Surrogate-model predictions

Within estimated r2SCAN+rVV10, P21/m Ir4Si5(001) on Cmcm Hf3AlN(001) is found to have an ideal work of separation (W$_{sep}$) of 3.48 J/m2.